formula	symmetry	case	functional	remark	result
Pd (001) on a Nb2O5 (100) substrate	-	-	ML-r²SCAN+rVV10 with HSE06 band edges	-	Schottky barrier Φn 0.64 eV
VRh/AlGaAs2 (001) contact	-	-	ML-r²SCAN with HSE06 band edges	this method failed a lab check	Schottky barrier Φn 0.90 eV
non-crystalline Si75O9H16 (at.%, mass density 2.312 g cm⁻³)	-	-	ML-r²SCAN+rVV10	a learned potential made the glass	Young's modulus of elasticity 99 GPa
amorphous In33Si30Zn30Mg7 oxide	-	-	ML-r²SCAN+rVV10	a learned potential made the glass	density 4.87 g/cc
P63/mmc Zr2InN(0001) on Pmmn CuTe(001)	-	-	ML-r²SCAN+rVV10	this method failed a lab check	interface separation energy 2.40 J m⁻²
Nb2CS2/ML MoSe2 junction	-	-	ML-r²SCAN+rVV10 with HSE06 band edges	this method failed a lab check	Schottky barrier Φn 1.64 eV
In0.25Ga0.75Sb/Al0.875Ga0.125Sb on InAs(001)	-	-	ML-HSE06+SOC	this method failed a lab check	band offset CBM(Al0.875Ga0.125Sb) − CBM(In0.25Ga0.75Sb) 0.49 eV
amorphous Ba44Ta39La17 oxide	-	-	ML-r2SCAN	a learned potential made the glass	static dielectric constant ε0 15.4
CeYCrInBr12	P-1	-	ML-r²SCAN+U+rVV10	-	predicted electronic band gap 0.79 eV
junction between β-AlGaO3 and β-Ga1.25Al0.75O3, coherently strained to (−201)-oriented β-Al1.5Ga0.5O3	-	-	an ML model of a dielectric-dependent hybrid+SOC	this method failed a lab check	band offset CBM(β-Al0.75Ga1.25O3) − CBM(β-AlGaO3) -0.28 eV
Cs4NpO5	I4	(112) surface	ML-r2SCAN	-	γ_surf 0.30 J m⁻²
non-crystalline (ZnO)0.653(SnO2)0.168(SrO)0.126(P2O5)0.053	-	-	ML-r²SCAN+rVV10	a learned potential made the glass	Young's modulus of elasticity 87 GPa
Ti2Al2Ga4RuO6	I41/a	-	ML-r2SCAN	-	intraband plasma frequency 2.72 eV
(112)-oriented LiSmGdAsO2 surface	Pnma	-	ML-r2SCAN	4f levels left out	E_vac − E_VBM 3.65 eV
non-crystalline (Ga2O3)0.549(MgO)0.361(Al2O3)0.09	-	-	ML-r2SCAN	a learned potential made the glass	formation energy per atom (ΔEf) -2.45 eV/atom
Pm-3m Sr3BiN (110) on a P31c Si3N4 (10-10) substrate	-	-	ML-r²SCAN+rVV10 with HSE06 band edges	-	band offset VBM(Sr3BiN) − VBM(Si3N4) 2.40 eV